ML estimates for known or invented materials (not first-principles results):

triclinic As2 Ni1 O7 Sr1 (P-1), T = 300 K by ML-r2SCAN+U => percentage contribution of tunneling to thermal conductivity 17.3
monoclinic F8 Mn2 Ti1 (C2/m), T = 300 K by ML-r²SCAN => percentage contribution of tunneling to thermal conductivity 25.3
Mg2MnFe6O18 (Pca21), at 300 K by ML-r²SCAN => percentage contribution of tunneling to thermal conductivity 9.8
monoclinic C12H8B2I2 (C2/m), T = 300 K by ML-r2SCAN+rVV10 => percentage contribution of tunneling to thermal conductivity 4.6
monoclinic Cu1 O12 Se2 Sn2 U1 (C2/c), T = 300 K by ML-r²SCAN => percentage contribution of tunneling to thermal conductivity 17.5
triclinic F1 O7 Pa1 Sb2 (P1), T = 300 K by ML-r²SCAN => percentage contribution of tunneling to thermal conductivity 4.6
Ca2CO2S2 (C2/m), at 300 K by ML-r²SCAN => percentage contribution of tunneling to thermal conductivity 6.4
cubic Ge3 Li13 Te16 W1 (P-43n), T = 300 K by ML-r²SCAN => percentage contribution of tunneling to thermal conductivity 15.3
MgGeAsP (I212121), at 300 K by ML-r²SCAN => percentage contribution of tunneling to thermal conductivity 0.6
orthorhombic B1 Bi1 O4 Sr1 (Pnma), T = 300 K by ML-r²SCAN => percentage contribution of tunneling to thermal conductivity 9.4
trigonal Bi1 F6 In1 V1 (P312), T = 300 K by ML-r2SCAN+U => percentage contribution of tunneling to thermal conductivity 27.7
perovskite GdCoO3, T = 300 K by ML-r2SCAN+U => percentage contribution of tunneling to thermal conductivity 3.6
orthorhombic Ag2 Mg1 S4 Si1 (Pmn2_1), T = 300 K by ML-r²SCAN => percentage contribution of tunneling to thermal conductivity 16.7
Ge(SeO3)2 (P21/c), at 300 K by ML-r²SCAN => percentage contribution of tunneling to thermal conductivity 2.4
monoclinic Ba2 O7 Ra2 Sb4 Te7 (C2/m), T = 300 K by ML-r²SCAN => percentage contribution of tunneling to thermal conductivity 21.9
rhombohedral Be1 S1 (R3m), T = 300 K by ML-r²SCAN => percentage contribution of tunneling to thermal conductivity 0.1